Estimates from a network trained on simulations for materials that may not exist (not first-principles results):

CdAl4P4Se [R3m], absolute temperature 300 K; ML-r2SCAN+rVV10; thermal-conductivity-weighted median phonon group velocity: 3.0 km/s
P2O3 [Ia-3], absolute temperature 300 K; ML-DFT (r2SCAN); thermal-conductivity-weighted median phonon group velocity: 2.2 km/s